Task: estimate the ML-r²SCAN result for Al$_{22.5}$Si$_{18.4}$O$_{36}$N$_{23}$ glass (remark: a learned potential made the glass).
Answer: predicted gap with tail states 3.34 eV

Task: estimate the ML-HSE06 result for arsenic-antimony-selenium glass (15 at.% As, 20 at.% Sb and 65 at.% Se) (remark: a learned potential made the glass).
Answer: predicted gap without tail states 1.79 eV

Q: What does ML-HSE06 give for gallium-arsenic-antimony-tellurium glass (35 at.% Ga, 5 at.% As, 16 at.% Sb and 44 at.% Te) (remark: a learned potential made the glass)?
A: The predicted gap without tail states is 1.60 eV.

Task: estimate the ML-HSE06 result for amorphous Ge18S82 (remark: a learned potential made the glass).
Answer: predicted gap without tail states 3.22 eV

Task: estimate the ML-r²SCAN result for Si$_{24.4}$Ti$_{10}$O$_{59}$N$_{6.6}$ glass (remark: a learned potential made the glass).
Answer: predicted gap with tail states 2.52 eV

Q: What does ML-HSE06 give for amorphous Ga27Al12S61 (remark: a learned potential made the glass)?
A: The predicted gap without tail states is 3.27 eV.

Task: estimate the ML-r²SCAN result for a-LaSiAlOx (La:Si:Al = 56:24:20) (remark: a learned potential made the glass).
Answer: predicted gap with tail states 4.32 eV

Task: estimate the ML-r²SCAN+D3 result for gallium-germanium-selenium-sulfur glass (17 at.% Ga, 29 at.% Ge, 41 at.% Se and 13 at.% S) (remark: a learned potential made the glass).
Answer: predicted gap without tail states 1.74 eV

Q: What does ML-HSE06 give for germanium-arsenic-antimony-sulfur glass (18 at.% Ge, 44 at.% As, 26 at.% Sb and 12 at.% S) (remark: a learned potential made the glass)?
A: The predicted gap without tail states is 1.45 eV.

Q: What does ML-HSE06 give for amorphous Si92Mg8 oxynitride with 36% N (remark: a learned potential made the glass)?
A: The predicted gap with tail states is 4.55 eV.

Q: What does ML-HSE06 give for germanium-antimony-selenium glass (15 at.% Ge, 24 at.% Sb and 61 at.% Se) (remark: a learned potential made the glass)?
A: The predicted gap without tail states is 2.11 eV.

Task: estimate the ML-HSE06 result for a-MgGaYTaOx (Mg:Ga:Y:Ta = 64:16:11:9) (remark: a learned potential made the glass).
Answer: predicted gap with tail states 4.64 eV